Machine-learning estimates, not calculations

P63/mmc Zn(0001) on Fm-3m Co2MnGe(110) | estimated r2SCAN+rVV10 | work of separation: 2.5 J/m²
ThOS(001) with a GaAs(111)B overlayer | estimated r2SCAN+rVV10 | work of separation: 0.5 J/m²
Pnma Sr2Ge(001) on Pmc21 AlGaN2(010) [wurtzite (10-10)] | estimated r2SCAN+rVV10 | work of separation: 1.4 J/m²
SiO2(100) (P41212) with a TiAl(101) overlayer | estimated r2SCAN+rVV10 (remark: this method failed a lab check: work of separation) | work of separation: 2.6 J/m²
Pt2Te3(0001) with a WN(10-10) overlayer | estimated r2SCAN+rVV10 | work of separation: 0.5 J/m²
AlInP2(100) [zincblende (110)] with a PtP2(110) overlayer | estimated r2SCAN+rVV10 | work of separation: 2.1 J/m²
Ba2ZrO4(001) with a Nb2C(201) overlayer | estimated r2SCAN+rVV10 (remark: this method failed a lab check: work of separation) | work of separation: 1.2 J/m²
P21/c TaON(100) on I4/mmm CaO2(001) | estimated r2SCAN+rVV10 | work of separation: 1 J/m²
Ni3Se2(01-12) with a Ti2C(100) overlayer | estimated r2SCAN+rVV10 | work of separation: 2.5 J/m²
Pm-3m LaZn(110) on Cmcm ZrGe2(001) | estimated r2SCAN+rVV10 | work of separation: 2.4 J/m²
MgB2(10-11) with a RuAl(100) overlayer | estimated r2SCAN+rVV10 | work of separation: 5 J/m²
GeAsSe(001) with a Ta2Se(001) overlayer | estimated r2SCAN+rVV10 (remark: this method failed a lab check: work of separation) | work of separation: 0.3 J/m²